# Surrogate-model predictions for known or invented materials (not calculations)

PtSe2 monolayer supported on ZrTe2
functional: ML-r²SCAN+rVV10 with HSE06 band edges
remark: this method failed a lab check
electron Schottky barrier: 0.90 eV

TiH2 deposited on AlN(0001)
functional: ML-DFT-r2SCAN
specific interfacial energy: 1.59 J m-2

orthorhombic PtSi(101) contact to delafossite CuCrO2(1-102)
functional: ML-r²SCAN+rVV10 with HSE06 band edges
remark: this method failed a lab check
electron Schottky barrier: 1.89 eV

HfPt3 deposited on diamond(110)
functional: ML-r²SCAN with HSE06 band edges
remark: this method failed a lab check
electron Schottky barrier: 4.20 eV

BaZr0.5Sn0.5O3/LaScO3 heterostructure, strained to Sr0.5Pb0.5SnO3 (001)
functional: an ML model of a dielectric-dependent hybrid with spin–orbit coupling
remark: this method failed a lab check
VBO (first layer − the second layer): -0.56 eV

LaScO3/CaSnO3 on LaScO3(001)
functional: an ML model of a dielectric-dependent hybrid with spin–orbit coupling
remark: this method failed a lab check
CBO (second layer − the first layer): -2.37 eV

YAl3C3 in P63/mmc, (10-11) surface, from the bulk band edges
functional: ML-DFT-r2SCAN
valence band maximum below the vacuum level: 3.70 eV

amorphous (ZnO)0.83(SnO2)0.17
functional: ML-r²SCAN+rVV10
remark: a learned potential made the glass
Young's modulus E: 101 GPa

Ga8TePd32Se3 in Pm
functional: ML-DFT-r2SCAN
ΔH_f: -0.42 eV atom⁻¹

RbInAl2Br8 in R-3
functional: ML-r²SCAN+rVV10
conduction-band effective mass: 0.51 m_0

BaMg2Se3 in Immm, (0 1 0) surface, from the bulk band edges
functional: ML-DFT-HSE06
valence band maximum below the vacuum level: 5.29 eV

Ho2Lu in Immm, (0 3 1) surface
functional: ML-DFT-r2SCAN
specific surface energy: 1.13 J m-2